In0.375Ga0.625As0.625P0.375–Ge heterointerface, pseudomorphic on Si0.78125Ge0.21875(001) / ML-HSE06+SOC (remark: this method failed a lab check) / electron barrier from the first layer into the second 0.13 eV
GaPt3Al2 in Pmmm, no. 47 / ML-DFT (r2SCAN) / bulk modulus 186 GPa
Ba8Rh3Au(11-20) in R-3m, no. 166 / ML-r2SCAN+rVV10 / work function 2.33 eV
amorphous Si51Zn29B20 oxide / ML-r2SCAN+rVV10 (remark: a learned potential made the glass) / Young's modulus 56 GPa